Wherever a method is named below, the value is a machine-learned estimate of what it would give, not a calculation or measurement. Some random noise has been added.

This section concerns the Ag(001)/In2O3(0001) (corundum structure) stack with 3.2e14 Cl atoms per square centimetre between the layers (remark: this method failed a lab check: a work of adhesion's change between two substrates), whose work of separation (relaxed separated slabs minus the joined interface, per unit area, with the impurity on its preferred side) in ML-estimated r2SCAN+rVV10 is 0.51 J/m2.
Method: ML-estimated HSE06; property: binding energy (cost of moving the two defects far apart, all species neutral); structure: Si containing the Mn interstitial and a single Sb atom replacing Si as nearest neighbours; value: 0.1 eV.
The ML-estimated r2SCAN film-substrate work of separation (including relaxation, with the impurity remaining on the surface where it is more stable) for the interface between Al3Sc(111) and MgF2(110) (rutile structure) containing H at 0.88 monolayer coverage (remark: not checked against measurements) is 0.24 J/m2.
Within the ML-estimated HSE06 approximation, the pair dissociation energy (energy needed to split the neutral pair into isolated neutral defects) for germanium with an interstitial Au atom sitting right next to substitutional Pd on the Ge site takes the value 1.14 eV.
For an adsorbed Cr atom paired with an added Cu atom on top of the layer at nearest-neighbour distance in monolayer MoTe2, we find the ML-estimated HSE06 pairing energy (isolated neutral defects minus neutral pair, positive if bound) to be 0.7 eV.
The neutral complex binding energy that ML-estimated HSE06 assigns to Cu on the Zr sublattice next to P occupying one O site in monoclinic ZrO2 is about 4.32 eV.
Question: For the W(110)/MnP-type PtSi(111) junction incorporating H at 6.8 atoms per nm² (remark: this method has passed no lab check, and failed one on pairs that react), what is the relaxed work of separation (cost per unit area of detaching the film, with the impurity on the more favourable face) in ML-estimated r2SCAN+rVV10? Answer: 2.87 J/m2.
Turning to substitutional Sn at the TiAl/SiGe(110) interface (remark: an idealized interface), the ML-estimated r2SCAN segregation energy (minimum dopant energy over interface sites minus its energy within the semiconductor) amounts to 0.1 eV.
Estimated interstitial-to-cluster binding energy for an extra Na atom between lattice sites bound to a vacancy whose nearest neighbours include three P in silicon (remark: all defects neutral) (ML-estimated HSE06): 2.95 eV.
Density functional theory with ML-estimated HSE06 puts the neutral-pair binding energy (positive when the pair is more stable than its separate neutral parts) for the first-neighbour pair formed by one Si atom in place of a host O atom and the Sc interstitial in InGaZnO4 at about 1.44 eV.
ML-estimated r2SCAN+rVV10 relaxed separation energy per unit area for Al(111) on N-ended antiperovskite-type Ti3AlN(001) with N impurities at 1.4e15 cm⁻² between them (remark: this method has passed no lab check, and failed one on pairs that react): 2.0 J/m2.
Within ML-estimated HSE06, the pairwise binding energy for a pair of adjacent defects in Si comprising one Pd atom in an interstitial position and interstitial Ni (remark: all defects neutral) comes to about 0.9 eV.
Next is the V_Ti defect and the Se_O substitutional defect in adjacent positions in the anatase TiO2 lattice, where ML-estimated HSE06 puts the pair binding energy (energy of the isolated neutral defects minus that of the neutral pair) at 4.2 eV.
For a single Hf vacancy and one Mn atom in place of a host Si atom side by side in HfSiO4 (remark: all defects neutral), the binding energy expected from ML-estimated HSE06 is 3.0 eV.
